# A fitted model's guesses for possibly hypothetical materials

[ML-r2SCAN+rVV10 with HSE06 band edges] film of cubic YPt3(110) on rhombohedral Ba2PCl(10-14) (remark: this method failed a lab check): electron barrier = 0.6 eV
[ML-DD-RSH-CAM] strontium orthoplumbate (Sr2PbO4) (space group P21/c), vacant O site (VO) (remark: further charges may be stable): transition level above valence band (+1/0) = 2.6 eV
[ML-r2SCAN] a-SiO2/a-HfO2 (oxide layer: 75% Ca + 25% Sn) (remark: a learned potential made the glass; this method failed a lab check; the HfO2 is largely crystalline): threshold shift = -0.69 V
[ML-r2SCAN+rVV10] glassy Si0.884C0.116:H (14 at.% H, 2.216 g/cc) (remark: a learned potential made the glass): formation energy = 0.2 eV/atom
[ML-r2SCAN+rVV10 with HSE06 band edges] bismuth(0001)/zinc blende-structured boron nitride (110) stack: electron barrier = 2.2 eV
[ML-r2SCAN] Y16Bi15CoO48 (space group P1): electron effective mass = 23 electron masses
[ML-r2SCAN with HSE06 band edges] YAu in contact with gallium nitride (0001) (remark: this method failed a lab check): electron barrier = 1.1 eV
[ML-r2SCAN] CaScCF (space group I41/a): formation energy = -1.8 eV per atom
[ML-HSE06] Ac2OCl3 (space group C2/m): predicted band gap = 1.4 eV
[ML-r2SCAN] B2GaAlAs4 (space group Pc): bulk modulus = 97 GPa
[ML-r2SCAN] Hf3Mn2Si3 (space group P-62m): plasma frequency = 2.7 eV
[ML-HSE06] Ga8Si8Te9Se3S4 (space group R3m): predicted band gap = 1.0 eV
[ML-RPBE] RuMgP (space group F-43m), (111) surface: adsorption energy of N by RPBE = 0.2 eV
[ML-r2SCAN] glassy aluminum-tantalum-phosphorus (52 at.% Al, 6 at.% Ta and 42 at.% P) (remark: a learned potential made the glass): formation energy = -0.4 eV/atom
[ML-r2SCAN] Ba3Er5ZrIrO15 (space group P4/nmm): formation energy = -3.3 eV per atom
[ML-r2SCAN] Ca7Mg7NiAgPt14 (space group P3m1): mean linear thermal expansion at 300 K = 13 ppm/K
[ML-r2SCAN+rVV10] L12 PaIr3(100)/cubic thorium mononitride (100) junction (remark: this method failed a lab check): work of separation = 4.4 J/m²
[ML-r2SCAN] amorphous SiO2/HfO2 with an oxide layer of 75% Ta and 25% Sm (remark: a learned potential made the glass; this method failed a lab check; the HfO2 is largely crystalline): threshold shift = -0.19 V
[ML-r2SCAN+rVV10 with HSE06 band edges] film of hexagonal titanium diboride (0001) on tetragonal Ba2OTe(001), lattice match 2 (remark: this method failed a lab check): electron barrier = 0.5 eV
[ML-r2SCAN] (111) Ga6PdIn surface (space group Pm-3): work function = 4.2 eV
[ML-r2SCAN] strontium nitride fluoride (Sr2NF) (space group Cmce) (remark: without LO-TO splitting): highest zone-center phonon = 456 cm⁻¹
[ML-r2SCAN] crystalline HfW on top of a-Al2O3, with 4.5 O/nm² at the interface (remark: a learned potential made the glass): unrelaxed work of separation = 2.9 J/m²
[ML-r2SCAN+rVV10] RbB2NbN4 (space group P-6m2): shear modulus = 69 GPa
[ML-r2SCAN+rVV10] Pm-3m RuAl(100) on P63/mcm Hf5Al3N(10-10) (remark: this method failed a lab check): work of separation = 5.7 J/m²
[ML-r2SCAN+rVV10 with HSE06 band edges] AsN9 (space group P21/c), interstitial N (N_i) (remark: further charges may be stable): transition level above valence band (0/-1) = 2.3 eV
[ML-HSE06] Ca2O(O2) (space group P2/c), Pm replacing Ca (PmCa) (remark: further charges may be stable; 4f levels left out): transition level above valence band (+1/0) = 3.9 eV
[ML-r2SCAN] SrBiO2Cl (space group P-1): electronic permittivity = 3.7
[ML-HSE06 on a learned potential's paths] PbRuTeO6 (space group P312), O diffusion via vacancies, ion charge: -2, path: the easiest: migration barrier = 1.0 eV
[ML-r2SCAN] glassy Zr-La-Y-O (cation ratio Zr:La:Y = 42:41:17) (remark: a learned potential made the glass): static dielectric constant = 24
[ML-r2SCAN] Hf12O23 (space group Cm): bulk modulus = 197 GPa
[ML-r2SCAN+rVV10] Ho2Zn3CdBi2S10 (space group Imm2): electron effective mass = 0.5 electron masses
[ML-HSE06] SeNi2Bi2 (space group P21/m): predicted band gap = 0.0 eV